Rough figures, taken from calculations and perturbed at random

approximate HSE06 hybrid DFT gives a pair made of Ti on the Zr site and a F interstitial in monoclinic ZrO2 (remark: the host may rearrange around Ti_Zr–F_i(0); Ti_Zr–F_i can rearrange into a lower defect) a transition level above valence band (0/-1) of 1.32 eV.

approximate HSE06 hybrid DFT gives a pair made of Mg on the Si site and Mg on the Si site in β-Si3N4 a binding energy (positive if they attract) (Mg_Si(-2) + Mg_Si(-1) → Mg_Si–Mg_Si(-3)) of -0.73 eV.